All values below are estimates from a machine-learned model of what the named method would give, not calculations or measurements. Some random noise has been added.

In estimated r²SCAN, the impurity-modified work of separation associated with the K(110)/TiN(110) interface after the addition of C at 5.3 atoms per nm² (remark: not checked against measurements) is 1.3 J/m².
This section concerns a vacancy of O next to interstitial S in α-quartz SiO2 (P3221), whose pair binding energy (isolated defects minus complex) for neutral pair from neutral constituents in estimated HSE06 is 6.7 eV.
Property: E$_{b}$ (neutral pair from neutral constituents, positive means attraction); system: Na on La's site next to interstitial W in hexagonal La2O3 (P-3m1); estimated HSE06 value: about 5.82 eV.
Property: relaxed film-substrate work of separation; system: an interface holding a sheet density of 4.5e14 Si atoms per cm² between Nb(110) and S-ended Ti<sub>2</sub>SC(0001) (remark: this method has passed no lab check, and failed one on pairs that react); estimated r²SCAN+rVV10 value: 1.3 J/m².
If you need the Eb for neutral defects (positive = bound) for a complex of zirconium substituting for germanium and strontium substituting for silicon in zincblende SiGe (#216, ordered alloy structure), estimated HSE06 gives 2.52 eV.
Estimated HSE06 predicts the Eb for neutral pair from neutral constituents (positive if bound) for the Nbᵢ-Hᵢ associate in Si to be about 1.3 eV.
The short answer is that the estimated r²SCAN best-site segregation energy for an interface between V<sub>3</sub>Sn and Si(111) containing a single Mo interstitial (remark: an idealized interface) is about -2.50 eV.
Here the dopant segregation energy (best interface site relative to the semiconductor interior, negative if the interface is preferred) for a single Nb interstitial at the interface that Si(111) forms with Zr<sub>2</sub>Si (relaxed from COD 2310931) (remark: an idealized interface) is given by estimated r²SCAN as -2.38 eV.
For a system consisting of B at a site normally held by Si at the buried interface of Be-covered Si(110) (remark: an idealized interface), the estimated r²SCAN interface segregation energy (referenced to the dopant inside the semiconductor, negative if the best interface site attracts it) is -0.8 eV.
With the estimated r²SCAN functional, the segregation energy (minimum dopant energy over interface sites minus its energy within the semiconductor) for the B_i defect at the interface of SiGe(001) with an overlayer of Pd<sub>3</sub>Sn (remark: an idealized interface) works out to -2.3 eV.
Note on a missing La atom next to F substituting for O (VLa–FO) in rhombohedral LaAlO₃ (R3̄c, rhombohedral): binding energy of the complex for neutral pair from neutral constituents (positive if bound) with estimated HSE06 is 4.21 eV.
Estimated HSE06 predicts the binding energy (positive if they attract) (between neutral defects) for Ba on Si's site next to Sc on Ge's site in zinc-blende SiGe (F-43m, an ordered alloy) to be 2.74 eV.
Based on estimated r²SCAN, the separation energy per unit area (after relaxation, impurity kept on the side that minimizes the energy) for Ca(001)/B-ended ZrB<sub>2</sub>(0001) with Cl at 1 monolayer coverage between film and substrate (remark: not checked against measurements) is estimated at about 2.84 J/m².
The estimated r²SCAN+rVV10 result for the work of separation of NiGe(210) coated with Cu(111), with 1.2e15 atoms/cm² of Ti at the boundary (remark: this method has passed no lab check, and failed one on pairs that react) is 3.13 J/m².
Estimated HSE06 pairing energy for neutral pair from neutral constituents (positive if bound) for Au_B–Co_B in zincblende BAs: 0.7 eV.
The estimated r²SCAN+rVV10 result for the impurity-modified work of separation of the Ag(111)-on-Ta-ended tungsten carbide-structured TaN(10-11) interface carrying 2.7 F atoms per square nanometre (remark: this method has passed no lab check, and failed one on pairs that react) is about 1.8 J/m².
In the estimated r²SCAN description of In occupying one Ge site at the Ge(001) face beneath a layer of TiO<sub>2</sub> (remark: an idealized interface; a learned potential made the glass), the interfacial segregation energy is about -0.23 eV.
